| compound | method | valence offset (film less substrate) [eV] |
|---|---|---|
| GeTe(110) (Fm-3m)/Sb₂S₃(101) (Pnma) | ML-r2SCAN+rVV10 with HSE06 band edges | 1.56 |